# Properties predicted by machine learning for possibly hypothetical materials

With ML-r2SCAN with HSE06 band edges, we obtain for the Ge(111)/RuAl interface (remark: this method failed a lab check) a Schottky barrier to the conduction band of 0.69 eV. Calculations on the AlGaAs₂(001)/VPt₃ interface with ML-r2SCAN with HSE06 band edges (remark: this method failed a lab check) yield a Schottky barrier to the conduction band of 0.96 eV. With ML-r2SCAN with HSE06 band edges, we obtain for the GaP(001)/Ir₂P interface (remark: this method failed a lab check) a Schottky barrier to the conduction band of 1.16 eV. With ML-r2SCAN with HSE06 band edges, we obtain for the Si(111)/Hf₅Si₃ interface, with segregated N (remark: this method failed a lab check) a Schottky barrier to the conduction band of 0.47 eV. Calculations on the GaN(0001̄)/ZrNi₃ interface with ML-r2SCAN with HSE06 band edges (remark: this method failed a lab check) yield a Schottky barrier to the conduction band of 0.98 eV. With ML-r2SCAN with HSE06 band edges, we obtain for the diamond(001)/ZrZn₂ interface (remark: this method failed a lab check) a Schottky barrier to the conduction band of 4.03 eV. Calculations on the Si(001)/Sc₃FeC₄ interface, with segregated S with ML-r2SCAN with HSE06 band edges (remark: this method failed a lab check) yield a Schottky barrier to the conduction band of 0.26 eV. With ML-r2SCAN with HSE06 band edges, we obtain for the Ge(111)/Pd₂As interface (remark: this method failed a lab check) a Schottky barrier to the conduction band of 0.63 eV.